{"compound": "Cs5K3Rb4Li2I14", "space_group": "#2", "method": "ML-r2SCAN+rVV10", "conduction-band effective mass [m_0]": 0.38}
{"compound": "Sr3Sc2O5F2", "space_group": "#139", "system": "(112) surface plane, from the bulk band edges", "method": "ML-DFT-HSE06", "valence band maximum below the vacuum level [eV]": 4.39}